Estimates for ideal, clean interfaces

surrogate r²SCAN+rVV10 gives P2_1/m Ir4Si5(001) covered by Fd-3m HfMo2(100) an interface separation energy of 4.5 J/m².

surrogate r²SCAN+rVV10 gives Fm-3m TiC(100) on P42/mnm RuO2(100) an interface separation energy of 2.5 J/m².